# Machine-learning estimates (not simulated directly)

Compound  Method  Remark  Ideal work of separation with unrelaxed surfaces [J/m2]
interface between CaMg and a-Al2O3  ML-DFT (r2SCAN)  a learned potential made the glass  2.43
AuHf on amorphous HfSiO4  ML-DFT (r2SCAN)  a learned potential made the glass  2.06
interface between AlNb and a-Al2O3, with 4.5 interfacial O atoms per nm²  ML-DFT (r2SCAN)  a learned potential made the glass  2.31
interface between HfLa and a-HfSiO4  ML-DFT (r2SCAN)  a learned potential made the glass  2.42
interface between crystalline NbN and a-HfSiO4  ML-DFT (r2SCAN)  a learned potential made the glass  1.34
interface between largely disordered ScLa and a-HfO2, with 2 interfacial O atoms per nm²  ML-DFT (r2SCAN)  a learned potential made the glass  4.04
interface between GaPt and a-SiO2  ML-DFT (r2SCAN)  a learned potential made the glass  0.18
interface between Re3Ni and a-HfO2  ML-DFT (r2SCAN)  a learned potential made the glass  2.39
Nb3Pt on amorphous SiO2  ML-DFT (r2SCAN)  a learned potential made the glass  1.82
largely disordered Lu3Nb on amorphous Al2O3  ML-DFT (r2SCAN)  a learned potential made the glass  4.71
interface between largely disordered Sr and a-Al2O3  ML-DFT (r2SCAN)  a learned potential made the glass  2.88
interface between Pb3Zn and a-SiO2  ML-DFT (r2SCAN)  a learned potential made the glass  0.04
RuTi on amorphous HfSiO4 with 7 O/nm² between them  ML-DFT (r2SCAN)  a learned potential made the glass  2.26
crystalline Zr3Ru on amorphous Al2O3 with 4.5 O/nm² between them  ML-DFT (r2SCAN)  a learned potential made the glass  3.07
interface between Co3Ti and a-ZrO2, with 4.5 interfacial O atoms per nm²  ML-DFT (r2SCAN)  a learned potential made the glass  3.67
interface between largely disordered TiTl and a-ZrO2  ML-DFT (r2SCAN)  a learned potential made the glass  2.38
interface between largely disordered RuSc and a-Al2O3, with 7 interfacial O atoms per nm²  ML-DFT (r2SCAN)  a learned potential made the glass  3.41
interface between crystalline MoHfN2 and a-SiO2  ML-DFT (r2SCAN)  a learned potential made the glass  1.37
interface between Rh3Al and a-Al2O3  ML-DFT (r2SCAN)  a learned potential made the glass  1.68
LuY on amorphous Al2O3  ML-DFT (r2SCAN)  a learned potential made the glass  4.34
interface between CrLa and a-ZrO2  ML-DFT (r2SCAN)  a learned potential made the glass  3.58
Ni3Pd on amorphous Al2O3  ML-DFT (r2SCAN)  a learned potential made the glass  1.36
interface between largely disordered Au3Lu and a-Al2O3  ML-DFT (r2SCAN)  a learned potential made the glass  2.11
crystalline MoReN2 on amorphous ZrO2  ML-DFT (r2SCAN)  a learned potential made the glass  2.44
interface between Zr3Sc and a-HfO2  ML-DFT (r2SCAN)  a learned potential made the glass  3.84
WOs on amorphous Al2O3  ML-DFT (r2SCAN)  a learned potential made the glass  2.32
interface between crystalline Ag3Cr and a-Al2O3  ML-DFT (r2SCAN)  a learned potential made the glass  0.98
interface between Ba3Fe and a-Al2O3  ML-DFT (r2SCAN)  a learned potential made the glass  2.31
In3Pd on amorphous Al2O3  ML-DFT (r2SCAN)  a learned potential made the glass  0.41
interface between SrV and a-HfO2, with 4.5 interfacial O atoms per nm²  ML-DFT (r2SCAN)  a learned potential made the glass  2.87
interface between VW and a-HfO2  ML-DFT (r2SCAN)  a learned potential made the glass  3.28
crystalline HfNbN2 on amorphous ZrO2  ML-DFT (r2SCAN)  a learned potential made the glass  1.81